Task: estimate the ML-r2SCAN result for Sr3Cu2In in P4/mmm.
Answer: mean interband ε″ (800–2500 nm) 22

Q: What does ML-r2SCAN give for SrCa7Mg2Pt in C2/m?
A: The mean interband ε″ (800–2500 nm) is 29.

Task: estimate the ML-r2SCAN result for Y8Zr8In2Pd3Au3 in I4/mmm, No. 139.
Answer: mean interband ε″ (800–2500 nm) 41

Task: estimate the ML-r2SCAN result for La2ScPt2Zn3 in Cmm2, No. 35.
Answer: mean interband ε″ (800–2500 nm) 43